Estimated by a model fitted to DFT

According to estimated r2SCAN+rVV10, Pnma IrGe(011) on I4/m Nb5Te4(110) has a W_sep of 1.25 J/m^2.
According to estimated r2SCAN+rVV10, Pm-3m CoGa (111)/Cmcm TiSi2 (021) has a W_sep of 4.14 J/m^2.
At the estimated r2SCAN+rVV10 level, RuAl (110) on MoB2 (01−12) (remark: this method has passed no lab check, and failed one on pairs that react) shows a W_sep of 3.94 J/m^2.
According to estimated r2SCAN+rVV10, Pm-3m PrMg (110)/Fm-3m RbF (100) (remark: this method failed a lab check: work of separation) has a W_sep of 0.36 J/m^2.
According to estimated r2SCAN+rVV10, P63/mmc Co (0001)/Im-3m Mo (110) has a W_sep of 5.13 J/m^2.
According to estimated r2SCAN+rVV10, R-3m RbHoS2(10-14) on F-43m NbFeSb(110) has a W_sep of 1.12 J/m^2.
According to estimated r2SCAN+rVV10, P6222 NbGe2 (0001)/Cmcm V2B3 (010) has a W_sep of 4.31 J/m^2.
At the estimated r2SCAN+rVV10 level, P63/mmc Ho (10-10)/P63/mmc NbSe2 (0001) shows a W_sep of 2.72 J/m^2.
At the estimated r2SCAN+rVV10 level, P-3m1 MgI2(01-11) on Pbca ZnSb(001) shows a W_sep of 0.21 J/m^2.
According to estimated r2SCAN+rVV10, I4/mmm La2BiO2(101) on C2/c BiVO4(110) (remark: this method failed a lab check: work of separation) has a W_sep of 1.3 J/m^2.
According to estimated r2SCAN+rVV10, I4/mmm MoSi2 (001)/Fd-3m LaNi2 (100) has a W_sep of 3.59 J/m^2.
At the estimated r2SCAN+rVV10 level, R-3m Pt3Te4 (0001)/F-43m InAs (110) (remark: this method failed a lab check: work of separation) shows a W_sep of 0.36 J/m^2.
At the estimated r2SCAN+rVV10 level, R-3c Ti2O3(11-20) on Fm-3m NdTe(100) shows a W_sep of 1.31 J/m^2.
According to estimated r2SCAN+rVV10, Fm-3m YPo(100) on P4/nmm PrOBr(001) (remark: this method failed a lab check: work of separation) has a W_sep of 0.34 J/m^2.
At the estimated r2SCAN+rVV10 level, P6/mmm VB2 (10-12)/Fm-3m PaN (111) shows a W_sep of 4.02 J/m^2.
At the estimated r2SCAN+rVV10 level, Pd(001) on SiO2(101) (α-cristobalite structure) (remark: this method failed a lab check: a work of adhesion's change between two substrates) shows a W_sep of 0.37 J/m^2.
At the estimated r2SCAN+rVV10 level, Ca (111) on Ta-terminated tungsten carbide-type TaN (10−12) (remark: this method has passed no lab check, and failed one on pairs that react) shows a W_sep of 2.11 J/m^2.
According to estimated r2SCAN+rVV10, Imm2 Cu2SnTe3 (010)/F-43m AlSb (110) (remark: this method failed a lab check: work of separation) has a W_sep of 1.11 J/m^2.
At the estimated r2SCAN+rVV10 level, P21/c MoO2 (100)/Immm RbO (011) (remark: this method failed a lab check: work of separation) shows a W_sep of 0.45 J/m^2.
According to estimated r2SCAN+rVV10, P6/mmm HfB2 (10-11)/Pm-3m BaNbO3 (100) has a W_sep of 2.56 J/m^2.
At the estimated r2SCAN+rVV10 level, Ni (001) on brookite-type TiO2 (001) (remark: this method failed a lab check: a work of adhesion's change between two substrates) shows a W_sep of 1.84 J/m^2.
According to estimated r2SCAN+rVV10, Cmcm HfTe5 (010)/I222 Ag2BaSnS4 (010) (remark: this method failed a lab check: work of separation) has a W_sep of 0.23 J/m^2.
At the estimated r2SCAN+rVV10 level, Pnma Pd3B (110)/I41/amd Zr9S2 (001) shows a W_sep of 4.35 J/m^2.
According to estimated r2SCAN+rVV10, I4/mcm Ta2Si (112)/P-6m2 WC (11-20) has a W_sep of 5.56 J/m^2.